Within ML-HSE06 with spin–orbit coupling, the Cd0.625Mg0.375S0.5Se0.5/GaSb heterojunction grown on ZnTe(001) (remark: this method failed a lab check) is found to have a hole barrier from the first layer into the second of -1.9 eV.

Within ML-HSE06, SrMg3O4 (Imm2, orthorhombic) is found to have a predicted band gap of 4.4 eV.

Sr3Pd4Bi2 (P6/mmm, hexagonal) was studied in ML-r²SCAN+rVV10, where its energy of formation equals -0.7 eV per atom.

Within ML-r2SCAN, Ag2InBSe4 (I-4, tetragonal) is found to have an electronic permittivity of 8.

Ca on the F site (CaF) in CaTiSiF2 (P3m1, trigonal) was studied in ML-HSE06 (remark: further charges may be stable), where its transition level above valence band (0/-1) equals 0.7 eV.

Within ML-r²SCAN with HSE06 band edges, the YS/AlGaSb2(001) interface (remark: this method failed a lab check) is found to have an electron barrier of 0.7 eV.

Within ML-HSE06, an In self-interstitial (In_i) in InP (P6_3mc, hexagonal) (remark: further charges may be stable) is found to have a transition level above valence band (+1/0) of 1.5 eV.

Within ML-r2SCAN, a dilute P solute in Rh (Fm-3m) is found to have a heat of solution from its element of -0.6 eV.

Sb15S11Se59Te15 glass was studied in ML-r2SCAN (remark: a learned potential made the glass), where its static dielectric constant equals 19.

Within ML-r²SCAN+rVV10, the CoAl(110)/Si2N2O(010) interface (remark: this method failed a lab check) is found to have a work of separation of 2.2 J/m².

Within ML-r²SCAN with hybrid band edges, an a-Ho0.6Y0.4O1.5/GaN stack (remark: a learned potential made the glass; this method failed a lab check; 4f levels left out) is found to have an electron barrier of 1.3 eV.

NbPd7Si2 (I4/mmm) was studied in ML-r2SCAN, where its bulk modulus equals 188 GPa.

a C10H9BrCuNS(01-1) slab (P-1, triclinic) (from the bulk band edges) was studied in ML-r2SCAN, where its ionization potential equals 4.5 eV.

Within ML-r2SCAN, Na4Li2SnO5 (Cc, monoclinic) is found to have a hole mass of 9 m_e.

Within ML-r²SCAN+rVV10, Ir(001) on C-ended Ti3AlC(111) (antiperovskite structure) (remark: this method failed a lab check) is found to have a work of separation of 5.9 J/m².

the AuGa/H-terminated diamond(100) interface was studied in ML-r2SCAN, where its interface energy equals 0.9 J/m².